This document contains no calculations or measurements, only machine-learned estimates of what each named method would give. Some random noise has been added.

Estimated film-substrate work of separation (including relaxation, with the impurity remaining on the surface where it is more stable) for Bi(0001) deposited over 1.58 ML of N on niobium monoxide-type NbO(110) (remark: not checked against measurements) (ML-estimated r2SCAN): 0.30 J/m².
Note that the ML-estimated HSE06 pairwise binding energy for a pair of adjacent defects in monolayer MoS2 comprising one Cu atom adsorbed on the sheet and Sc occupying one Mo site (remark: all defects neutral) is 2.0 eV.
The table lists the ML-estimated HSE06 neutral-state binding energy for interstitial Al paired with the Ga_Si substitutional defect at nearest-neighbour distance in SiGe (F-43m) as about 1.86 eV.
For an interstitial F atom at the amorphous Ga2O3/Si3Ge(001) interface (remark: an idealized interface; a learned potential made the glass), the solute segregation energy (energy with the dopant at its preferred interface site less that with it in the semiconductor) at the ML-estimated r2SCAN level of theory is -1.33 eV.
Within ML-estimated HSE06, the interstitial binding energy (relative to the existing neutral cluster and a distant neutral interstitial, positive if bound) for the complex formed when Ti at an interstitial site joins the Mg4V complex in silicon comes to 2.4 eV.
The table lists the ML-estimated HSE06 neutral-pair binding energy (positive when the pair is more stable than its separate neutral parts) for a pair of adjacent defects in Ge comprising the N-on-Ge substitution and Mo occupying one Ge site as 2.4 eV.
Evaluating the interface segregation energy for a single Zr interstitial at the boundary between Ge(001) and a film of Zr (hcp) (remark: an idealized interface) with ML-estimated r2SCAN gives -4.26 eV.
For the 1NN complex of Bi occupying one As site with a single Pt interstitial in In0.5Ga0.5As, with In and Ga in alternate (001) planes (the real alloy is mostly random), the ML-estimated HSE06 neutral-pair binding energy (positive when the pair is more stable than its separate neutral parts) is about 0.32 eV.
At the ML-estimated HSE06 level, the binding energy (energy released when two neutral defects form a neutral pair) for substitutional In on the B site directly beside the Ni interstitial in bulk hexagonal BN is 1.5 eV.
Property: segregation energy; system: Ta at an interstitial site at the buried interface of WGe2-covered Si(111) (remark: an idealized interface); ML-estimated r2SCAN value: -2.16 eV.
The table lists the ML-estimated HSE06 neutral binding energy (referenced to the two isolated neutral defects, positive if pairing is favoured) for a defect pair in Si with an interstitial vanadium atom next to vanadium substituting for Si as 2.00 eV.
The pair binding energy for Ta at an interstitial site with an extra Au atom between lattice sites as its nearest neighbour in silicon (remark: all defects neutral), according to ML-estimated HSE06, is 0.9 eV.
The entry for a complex of a substitutional Pd atom and Ru at a site normally held by Ge at nearest-neighbour separation in germanium records the ML-estimated HSE06 defect binding energy (pair and separate parts all uncharged, positive means bound) as 0.3 eV.
Evaluating the interfacial dopant segregation energy for substitutional Bi on the Ge site at an interface site in the Ni3Si (Cu3Au type)/Ge(111) stack (remark: an idealized interface) with ML-estimated r2SCAN gives -1.1 eV.
With ML-estimated HSE06, the pairing energy (isolated neutral defects minus neutral pair, positive if bound) for Ca at a site normally held by Si and Sr occupying one Ge site in adjacent positions in the SiGe (F-43m) lattice is about 2.7 eV.
